Neural-network predictions for real and hypothetical materials (not calculations):

intermetallic YMgCuZn (F-43m, No. 216) was studied in ML-r2SCAN, where its unscreened plasma frequency equals 5.26 eV. Within ML-r²SCAN+rVV10, amorphous silicon aluminum oxynitride (Si$_{0.67}$Al$_{0.33}$O$_{1.649}$N$_{0.124}$) (remark: a learned potential made the glass) is found to have a density of 2.49 g/cm3.